BeO2Ra (P-3) by ML-DFT (r2SCAN) -> magnetic moment 0.00 μB/atom
LiTmTeSe5S2 (P63/mmc) by ML-r²SCAN and r²SCAN+rVV10 -> optical refractive index 3.2